Properties predicted by machine learning for real and hypothetical materials (not calculations)

When P15H22O2 [P2/m] is calculated with ML-r2SCAN+rVV10, the CBM effective mass is 3.4 m0. When KInAl2Br8 [R-3] is calculated with ML-r2SCAN+rVV10, the CBM effective mass is 0.56 m0. When an Al atom occupying a Ti lattice site (Al_Ti) in Ge7TiO16 [P1] is calculated with ML-r2SCAN with HSE06 band edges (remark: further charges may be stable), the acceptor ionization energy (0/−1) is 2.16 eV. We ran ML-DFT (r2SCAN) on Sc3W5 [Fdd2] and found that its electrical resistivity at 300 K is 54 uOhm cm.